Machine-learning estimates, not calculations

surrogate r2SCAN+rVV10 gives R32 Ni3Se2(10-11) on R-3m LiRhO2(10-14) (remark: this method failed a lab check: work of separation) an ideal work of separation (W_sep) of 1.46 J m-2.
surrogate r2SCAN+rVV10 predicts that a Ba₃SnO (100)/RbLaO₂ (10-14) junction (remark: this method failed a lab check: work of separation) has an ideal work of separation (W_sep) of 0.85 J m-2.
surrogate r2SCAN+rVV10 predicts that the X1 oxyorthosilicate-structured La₂SiO₅ (100)/Cr (110) interface (remark: this method failed a lab check: a work of adhesion's change between two substrates) has a separation work of 1.41 J m-2.
surrogate r2SCAN+rVV10 predicts that a FeCo (110)/La₁₀Si₈O₃ (10-10) junction has an ideal work of separation (W_sep) of 2.95 J m-2.
surrogate r2SCAN+rVV10 predicts that a TaSi₂ (0001)/InP (110) junction (remark: this method failed a lab check: work of separation) has an ideal work of separation (W_sep) of 1.66 J m-2.
surrogate r2SCAN+rVV10 predicts that an Ag (100)/TaRuSb (110) junction (remark: this method failed a lab check: work of separation) has an ideal work of separation (W_sep) of 2.3 J m-2.
surrogate r2SCAN+rVV10 predicts that a Nb₂Se (100)/YZn (100) junction has an ideal work of separation (W_sep) of 2.28 J m-2.
surrogate r2SCAN+rVV10 predicts that a Bi₄Se₃ (0001)/Ge₄As₂Te₇ (0001) junction (remark: this method failed a lab check: work of separation) has an ideal work of separation (W_sep) of 0.37 J m-2.
surrogate r2SCAN+rVV10 predicts that a VTc (100)/KTbS₂ (0001) junction (remark: this method failed a lab check: work of separation) has an ideal work of separation (W_sep) of 0.43 J m-2.
surrogate r2SCAN+rVV10 predicts that a NiAs (10-10)/Ta (100) junction has an ideal work of separation (W_sep) of 3.87 J m-2.
surrogate r2SCAN+rVV10 gives the In₂O₃ (0001) (corundum type)/CuPd (110) interface (remark: this method failed a lab check: a work of adhesion's change between two substrates) a separation work of 1.58 J m-2.
surrogate r2SCAN+rVV10 predicts that a Pd (111)/KDyS₂ (10-14) junction (remark: this method failed a lab check: work of separation) has an ideal work of separation (W_sep) of 1.5 J m-2.
surrogate r2SCAN+rVV10 gives a SiO₂ (001) [I-42d]/GaAsO₄ (01-12) junction an ideal work of separation (W_sep) of 2.21 J m-2.
surrogate r2SCAN+rVV10 predicts that a TaIr₃ (100)/YIr₂ (111) junction has an ideal work of separation (W_sep) of 4.44 J m-2.
surrogate r2SCAN+rVV10 predicts that the Sr-terminated orthorhombic perovskite-structured SrZrO₃ (010)/Pt₃Sn (111) interface (remark: this method failed a lab check: a work of adhesion's change between two substrates) has a separation work of 1.15 J m-2.
surrogate r2SCAN+rVV10 predicts that a cubic GeTe (100)/As₂Se₃ (010) junction has an ideal work of separation (W_sep) of 0.33 J m-2.
surrogate r2SCAN+rVV10 gives a NbAs (103)/TaSb₂ (10-1) junction an ideal work of separation (W_sep) of 0.95 J m-2.
surrogate r2SCAN+rVV10 gives a hexagonal La (0001)/Ti₂O₃ (11-20) junction an ideal work of separation (W_sep) of 1.86 J m-2.
surrogate r2SCAN+rVV10 predicts that I4/mmm Pt2Si(112) on Fm-3m AgBr(110) (remark: this method failed a lab check: work of separation) has an ideal work of separation (W_sep) of 1.29 J m-2.
surrogate r2SCAN+rVV10 gives I-42d MgGeP2(100) on Pm-3m SrTiO3(100) an ideal work of separation (W_sep) of 0.81 J m-2.
surrogate r2SCAN+rVV10 gives a CdZnTe₂ (100) [zincblende (110)]/MgH₂ (110) junction an ideal work of separation (W_sep) of 0.68 J m-2.
surrogate r2SCAN+rVV10 gives a TiC (100)/TaMoN (001) junction an ideal work of separation (W_sep) of 4.38 J m-2.
surrogate r2SCAN+rVV10 predicts that a Tb (0001)/SrMg₂N₂ (10-11) junction (remark: this method failed a lab check: work of separation) has an ideal work of separation (W_sep) of 1.64 J m-2.
surrogate r2SCAN+rVV10 predicts that a NaScO₂ (0001)/KCl (100) junction has an ideal work of separation (W_sep) of 0.47 J m-2.